Estimates for ideal, clean interfaces

ScSi(010) covered by Pt₅Se₄(001); ML-predicted r²SCAN+rVV10; work of separation per unit area: 2.3 J m-2
Fm-3m Au(111) on Pnma GdAlO3(001); ML-predicted r²SCAN+rVV10 (remark: this method failed a lab check: work of separation); work of separation per unit area: 1 J m-2
TiB(001) covered by CaAg(010); ML-predicted r²SCAN+rVV10; work of separation per unit area: 2.1 J m-2
Sm₂O₂S(0001) covered by HfTe₅(010); ML-predicted r²SCAN+rVV10 (remark: this method failed a lab check: work of separation); work of separation per unit area: 0.3 J m-2
Rb₂S₃(010) covered by NbRh₃(100); ML-predicted r²SCAN+rVV10 (remark: this method failed a lab check: work of separation); work of separation per unit area: 2.8 J m-2
HoTl(100) covered by TaSb₂(10-1); ML-predicted r²SCAN+rVV10; work of separation per unit area: 2.4 J m-2
InGaSb₂(100) [zincblende (110)] covered by ZnSiAs₂(110); ML-predicted r²SCAN+rVV10; work of separation per unit area: 0.7 J m-2
Sb₂Te(0001) covered by LaB₆(111); ML-predicted r²SCAN+rVV10; work of separation per unit area: 0.6 J m-2
I4/mcm Hf2Ge(101) on P63/mmc PtSb(10-10); ML-predicted r²SCAN+rVV10; work of separation per unit area: 2.3 J m-2
Hf(0001) bonded to Hf-terminated SrHfO₃(101) (orthorhombic perovskite structure); ML-predicted r²SCAN+rVV10 (remark: this method failed a lab check: a work of adhesion's change between two substrates); interface separation energy: 2 J m-2
MnF₂(100) covered by FeNi₃(100); ML-predicted r²SCAN+rVV10 (remark: this method failed a lab check: work of separation); work of separation per unit area: 1.1 J m-2
TbHg(111) covered by HoTl(111); ML-predicted r²SCAN+rVV10; work of separation per unit area: 3 J m-2
CoGe(110) covered by Ni(100); ML-predicted r²SCAN+rVV10; work of separation per unit area: 3.8 J m-2
Sc(0001) on Si-ended CoSi(111) (FeSi structure); ML-predicted r²SCAN+rVV10 (remark: this method has passed no lab check, and failed one on pairs that react); interface separation energy: 4 J m-2
SiO₂(110) (I-42d) covered by SrAg₅(10-10); ML-predicted r²SCAN+rVV10 (remark: this method failed a lab check: work of separation); work of separation per unit area: 2.1 J m-2
NaCl(110) covered by NdHg(110); ML-predicted r²SCAN+rVV10 (remark: this method failed a lab check: work of separation); work of separation per unit area: 0.9 J m-2
Ba(110) bonded to NbC(110) (rock salt structure); ML-predicted r²SCAN+rVV10 (remark: this method has passed no lab check, and failed one on pairs that react); interface separation energy: 2.3 J m-2
NiS(02-21) covered by ScAl₃(110); ML-predicted r²SCAN+rVV10; work of separation per unit area: 2.7 J m-2
Ti(10-11) covered by Zr₃Te(110); ML-predicted r²SCAN+rVV10; work of separation per unit area: 3.8 J m-2
Im-3 IrSb3(110) on P-43m Cu3VS4(110); ML-predicted r²SCAN+rVV10; work of separation per unit area: 1.2 J m-2
ZnGeP₂(100) covered by Ag(100); ML-predicted r²SCAN+rVV10 (remark: this method failed a lab check: work of separation); work of separation per unit area: 1.2 J m-2
Ag₃Sn(100) covered by Cr₃C(010); ML-predicted r²SCAN+rVV10; work of separation per unit area: 3.4 J m-2
LaRh(001) covered by TiAl(101); ML-predicted r²SCAN+rVV10; work of separation per unit area: 2.6 J m-2
InSe(0001) (P6₃/mmc) covered by Zn(0001); ML-predicted r²SCAN+rVV10 (remark: this method failed a lab check: work of separation); work of separation per unit area: 0.3 J m-2
I41/amd Sn(100) on Cmce Ga(111); ML-predicted r²SCAN+rVV10; work of separation per unit area: 1.2 J m-2
CoSi₂(111) covered by NbB₂(0001); ML-predicted r²SCAN+rVV10; work of separation per unit area: 4.5 J m-2
cubic ZnS(110) covered by V₃Ge(110); ML-predicted r²SCAN+rVV10 (remark: this method failed a lab check: work of separation); work of separation per unit area: 2.6 J m-2
Pd₇Se₄(110) covered by AuSn(10-10); ML-predicted r²SCAN+rVV10; work of separation per unit area: 2.1 J m-2
TiAl(110) covered by SrHg(100); ML-predicted r²SCAN+rVV10; work of separation per unit area: 2.2 J m-2
P6/mmm LaGa2(10-12) on P4/nmm NdSF(001); ML-predicted r²SCAN+rVV10 (remark: this method failed a lab check: work of separation); work of separation per unit area: 1.3 J m-2
ZnAl₂Te₄(100) covered by Sr₂Nb₅O₉(001); ML-predicted r²SCAN+rVV10 (remark: this method failed a lab check: work of separation); work of separation per unit area: 0.7 J m-2
CuZn(110) bonded to GeO₂(110) (rutile structure); ML-predicted r²SCAN+rVV10 (remark: this method failed a lab check: a work of adhesion's change between two substrates); interface separation energy: 1.1 J m-2